At the ML-r2SCAN on a learned potential's paths level, vacancy-mediated Ce self-diffusion in CeKSiS4 [P21] (ion charge: 3, path: the easiest) shows a migration energy of 1.59 eV.
At the ML-r2SCAN level, Au3CuSc3 [Cm] shows a Drude plasma frequency of 3.19 eV.